ML estimates for materials that may not exist.

When the orthorhombic BaCl2 (001)/tetragonal CuInS2 (110) heterojunction is calculated with ML-r2SCAN+rVV10 with HSE06 band edges, the valence band lineup (BaCl2 measured from CuInS2) is -2.63 eV. We ran ML-r2SCAN+rVV10 with HSE06 band edges on the cubic BAs (110)/trigonal CaI2 (0001) heterojunction and found that its valence band lineup (BAs measured from CaI2) is 1.46 eV. When the rhombohedral ZnTiO3 (10-14)/tetragonal SnO2 (100) heterojunction is calculated with ML-r2SCAN+rVV10 with HSE06 band edges, the valence band lineup (ZnTiO3 measured from SnO2) is 0.23 eV. When the orthorhombic CsO (011)/hexagonal CdS (10-10) heterojunction is calculated with ML-r2SCAN+rVV10 with HSE06 band edges, the valence band lineup (CsO measured from CdS) is 1.86 eV. We ran ML-r2SCAN+rVV10 with HSE06 band edges on P4/nmm CaHI(001) on Fm-3m Mg2Sn(111) and found that its valence band lineup (CaHI measured from Mg2Sn) is -3.73 eV. We ran ML-r2SCAN+rVV10 with HSE06 band edges on the orthorhombic Bi2TeO5 (100)/tetragonal XeF2 (110) heterojunction, coincidence cell 3 and found that its valence band lineup (Bi2TeO5 measured from XeF2) is 1.91 eV. We ran ML-r2SCAN+rVV10 with HSE06 band edges on Fm-3m MgS(100) on Pmc21 AlInN2(010) [wurtzite (10-10)], fit 3 and found that its valence band lineup (MgS measured from AlInN2) is -0.09 eV. When P21/m ZrSe3(101) on Fd-3m ZnGa2O4(100), fit 2 is calculated with ML-r2SCAN+rVV10 with HSE06 band edges, the valence band lineup (ZrSe3 measured from ZnGa2O4) is 3.57 eV. When the hexagonal WSe2 (0001)/monoclinic Bi2Se3O10 (110) heterojunction, coincidence cell 2 is calculated with ML-r2SCAN+rVV10 with HSE06 band edges, the valence band lineup (WSe2 measured from Bi2Se3O10) is 2.87 eV. We ran ML-r2SCAN+rVV10 with HSE06 band edges on P63mc AlN(10-10) on C2221 Y3TaO7(010), fit 2 and found that its valence band lineup (AlN measured from Y3TaO7) is 0.16 eV. We ran ML-r2SCAN+rVV10 with HSE06 band edges on the tetragonal PrSF (001)/tetragonal KInTe2 (100) heterojunction (remark: 4f levels left out) and found that its valence band lineup (PrSF measured from KInTe2) is -0.95 eV. We ran ML-r2SCAN+rVV10 with HSE06 band edges on Pn-3m Cu2O(111) on R-3m TlBiS2(01-12) and found that its valence band lineup (Cu2O measured from TlBiS2) is -0.09 eV. We ran ML-r2SCAN+rVV10 with HSE06 band edges on the tetragonal BaZrN2 (001)/cubic BaF2 (110) heterojunction and found that its valence band lineup (BaZrN2 measured from BaF2) is 5.68 eV. We ran ML-r2SCAN+rVV10 with HSE06 band edges on the cubic Ge (110)/tetragonal SnO2 (101) heterojunction and found that its valence band lineup (Ge measured from SnO2) is 3.02 eV. When the cubic CdSe (110)/HfO2 (001) (Pbca) heterojunction, coincidence cell 2 is calculated with ML-r2SCAN+rVV10 with HSE06 band edges, the valence band lineup (CdSe measured from HfO2) is 2.56 eV. We ran ML-r2SCAN+rVV10 with HSE06 band edges on the trigonal La2O2S (0001)/tetragonal SnO2 (100) heterojunction and found that its valence band lineup (La2O2S measured from SnO2) is 1.74 eV.